Estimates, from a fitted model

For each compound: ML-estimated lattice constant a [nm]; ML-estimated volume per atom [Å^3]
Cr₂.₆Pt₃.₄As (P4/mmm, #123): 0.381 14.7
CCa₂₃Hf₆ (Fm-3m, #225): 1.14 38
GaGe₁₂Mn₂P₃ (P6₃/m, #176): 0.77 19.3
Pm-3m Ho3CoPb: 0.78 25
CoEuSi (P6₃/mmc, #194): 0.421 19.5
Mg₃Nb (Pm-3m, #221): 0.418 20
P4/mmm SbGd2IO4: 0.398 18.2
HgNi₂O₄ (Fd-3m, #227): 0.76 11.0